Q: What does ML-r²SCAN+rVV10 give for bilayer HfSiTe (remark: this method failed a lab check)?
A: The work of separation is 0.442 J/m².

Task: estimate the ML-r²SCAN+rVV10 result for bilayer TaSTe5 (remark: this method failed a lab check).
Answer: work of separation 0.330 J/m²